Cr2La3 (space group Immm), (011) surface; ML-DFT (r2SCAN); surface energy: 0.8 J/m²